Estimates, from a fitted model

ML-estimated refractive index
KBaH6N3, 1.67
Pb0.552Cd0.273Ba0.0017Sr0.1732F2, 1.67
Pb0.33Cd0.4328Co0.1082Ba0.129F2, 1.64
As2HgS4, 2.86
Ca3Ga2H12O12, 1.62
F2ITl, 1.98
MnO6ReSr2, 1.16
GeIn6Te10, 3.23